Output of a DFT surrogate for known or invented materials (not simulated directly).

When amorphous As21S32Sb7Se40 is calculated with ML-r2SCAN+D3 (remark: a learned potential made the glass), the estimated electronic band gap ignoring tail states is 1.6 eV.

We ran ML-r2SCAN+rVV10 with HSE06 band edges on the single-layer WS2/Ta2Se interface (remark: this method failed a lab check) and found that its Φ_Bn is 0.2 eV.

We ran ML-r2SCAN with HSE06 band edges on Se_{P} in trilithium heptaphosphide [P2_12_12_1, orthorhombic] (growth conditions giving the lowest defect formation energy) (remark: further charges may be stable) and found that its formation energy ΔE_f with the Fermi level at the center of the bandgap is 2.1 eV.

When Sn on 3C-SiC(110) is calculated with ML-r2SCAN meta-GGA, the interfacial energy γ is 2.0 J/m^2.

When Sc3Ge (100) [Pmmn, orthorhombic] is calculated with an ML model of the study of adsorption in HSE06+D4 (starting from r2SCAN's structures), the ΔE_ads of H (HSE06-D4) is -1.4 eV.

We ran ML-r2SCAN+rVV10 on Nb6LuF18 [R-3, rhombohedral] (remark: without LO-TO splitting) and found that its maximum zone-center phonon frequency (no LO-TO splitting) is 641 1/cm.

We ran ML-HSE06 with spin-orbit coupling on Mo2NbKSi6N12 [R32, rhombohedral] and found that its estimated energy gap is 2.3 eV.

When Cu(111) on RuSi(110) (caesium chloride structure) is calculated with ML-r2SCAN+rVV10 (remark: this method failed a lab check), the interface separation energy is 3.3 J/m^2.

When Ag_{Si} in TiFe2Si [Fm-3m, cubic] (growth conditions giving the lowest defect formation energy) is calculated with ML-r2SCAN with HSE06 band edges (remark: further charges may be stable), the formation energy ΔE_f with the Fermi level at the center of the bandgap is 2.8 eV.

When amorphous Al0.92Ta0.08O1.58 is calculated with ML-r2SCAN+rVV10 (remark: a learned potential made the glass), the per-atom formation energy is -3.2 eV/atom.

When ScMo6GaGe5 [P-6m2] is calculated with ML-r2SCAN meta-GGA, the shear modulus G is 108 GPa.

When a ZnS (111)A [F-43m]/BaI2 (001) [Pnma] junction is calculated with ML-r2SCAN+rVV10 with HSE06 band edges, the VBO (ZnS relative to BaI2) is 0.2 eV.

When CuCr2K2Si6Ge6 (001) [P2/m, monoclinic] is calculated with ML-r2SCAN meta-GGA, the workfunction is 1.8 eV.

We ran ML-r2SCAN meta-GGA on amorphous C40Mo22Si38 (density 1.795 g/cm³) (remark: a learned potential made the glass) and found that its static dielectric constant is 14.

When Ta5Ca2O9 [P4/mmm, tetragonal] is calculated with ML-r2SCAN meta-GGA, the bulk modulus K is 210 GPa.

We ran ML-r2SCAN meta-GGA on Be3Lu4O9 [Pnn2, orthorhombic] and found that its clamped-ion permittivity ε_∞ computed with the r2SCAN functional is 3.5.

When a Nb3Ba gate on amorphous SiO2 is calculated with ML-r2SCAN meta-GGA (remark: a learned potential made the glass), the unrelaxed work of separation is 2.2 J/m^2.

We ran ML-r2SCAN+rVV10 on XeF4 (100) [P2_1/c]/MgSe (100) [Fm-3m] (remark: this method failed a lab check) and found that its work of separation per unit area is 1.8 J/m^2.

We ran ML-r2SCAN meta-GGA on HgSb2O6 (100) [P4_2/mnm, tetragonal] and found that its ionization potential is 7.7 eV.

We ran ML-r2SCAN meta-GGA on Lu2Au3Al5 [Cmc21] and found that its resistivity ρ at 300 K is 25 μΩ cm.

We ran ML-r2SCAN meta-GGA on Hf8Gd8O27 [P-4m2, tetragonal] and found that its shear modulus G is 79 GPa.

When Co6Nb3Be3Ta7Er [I4/mmm, tetragonal] is calculated with ML-r2SCAN meta-GGA (remark: 4f levels left out), the estimated energy gap is 0.0 eV.

We ran ML-r2SCAN+rVV10 on C6H18Cl4CaN2 [P21/c] and found that its valence-band hole effective mass is 7 m_e.

When CrPd2S4 (011) [Imma, orthorhombic] is calculated with ML-r2SCAN meta-GGA, the workfunction is 5.4 eV.

We ran ML-HSE06 hybrid DFT on zinc diphosphate [C2, monoclinic] and found that its estimated energy gap is 6.0 eV.

When a Ca2SnO4 (010) [Pbam]/GaF3 (01-12) [R-3c] junction is calculated with ML-r2SCAN+rVV10 with HSE06 band edges, the VBO (Ca2SnO4 relative to GaF3) is 3.1 eV.

We ran an ML model of the study of adsorption in HSE06+D4 (starting from r2SCAN's structures) on HgAg2GeTe2S2 (100) [C2, monoclinic] and found that its ΔE_ads of O (HSE06-D4) is 1.7 eV.

When NaBaB9O15 [R3c] is calculated with ML-r2SCAN meta-GGA, the static dielectric constant κ is 5.0.

We ran an ML model of a learned potential on amorphous SiLaOxNy (Si:La = 86:14, O:N = 91:9) and found that its mass per unit volume is 2.9 g/cc.

When an isolated Mn solute atom in face-centered cubic gold is calculated with ML-r2SCAN meta-GGA, the dissolution energy from the elemental solute is -0.9 eV.

When BiSiSe (11-26) [P6_3mc, hexagonal] is calculated with ML-r2SCAN+D4, the surface energy σ is 0.4 J/m^2.

We ran ML-r2SCAN meta-GGA on a largely disordered CdSc gate on amorphous HfO2, with 2 O/nm² at the interface (remark: a learned potential made the glass; this method failed a lab check) and found that its metal gate effective work function is 3.4 eV.